All results below come from a machine-learned surrogate that estimates what the named method would give; none is a calculation or measurement. Some random noise has been added.

Applied to Pd on Ge's site next to interstitial B in zinc-blende SiGe (F-43m, an ordered alloy), surrogate HSE06 hybrid DFT gives the binding energy of the complex (positive if bound) for neutral pair from neutral constituents as 3.3 eV.
In the case of a complex of a substitutional Pd atom and Zr in an interstitial position in Si (silicon), the binding energy (> 0 is attractive) for neutral pair from neutral constituents from surrogate HSE06 hybrid DFT is 2.3 eV.
The entry for substitutional Al on the Ge site complexed with the Au interstitial in zincblende SiGe (ordered alloy structure) records the surrogate HSE06 hybrid DFT pair binding energy for neutral pair from neutral constituents (positive = bound) as 1.2 eV.
Within the surrogate HSE06 hybrid DFT approximation, the interstitial detachment energy (cost of moving the added interstitial far from the cluster, all species neutral) for a single titanium interstitial trapped by a complex of one vacancy and four Be on adjoining lattice sites in diamond cubic silicon takes the value 2.10 eV.
Density functional theory with surrogate HSE06 hybrid DFT puts the pair binding energy (neutral defects, isolated defects minus complex) for In on Si's site next to interstitial Na in zinc-blende SiGe (F-43m, an ordered alloy) at 1.6 eV.
Checked the surrogate HSE06 hybrid DFT Eb (neutral defects, positive if bound) for the (Sc_i + Cr_Ge) complex in zincblende SiGe (F-43m, long-range-ordered alloy) and got 2.01 eV.
When α-Ge containing a single copper interstitial attached to a dopant-vacancy complex of composition Ga2V is treated with surrogate HSE06 hybrid DFT, the trapping energy (energy released when the neutral cluster binds one more neutral interstitial) is 3.0 eV.
Using surrogate HSE06 hybrid DFT, we find that the interstitial detachment energy (cost of moving the added interstitial far from the cluster, all species neutral) for silver at an interstitial site attached to a dopant-vacancy complex of composition Zn4V in Ge (germanium) is about 3.02 eV.
Method: surrogate HSE06 hybrid DFT; property: binding energy (positive if they attract) (between neutral defects); structure: a substitutional Fe atom paired with a Ni interstitial (Fe_Ge–Niᵢ) in Ge; value: about 1.4 eV.
Using surrogate HSE06 hybrid DFT, we find that the binding energy (neutral defects, isolated defects minus complex) for a Fe–W defect pair (Fe_Si–W_Si) in zinc-blende SiGe (atomically ordered alloy) is 0.8 eV.
System: interstitial B next to interstitial S in diamond-cubic Ge (Fd-3m); functional: surrogate HSE06 hybrid DFT; complex binding energy (energy released on pairing) for neutral defects: 1.6 eV.
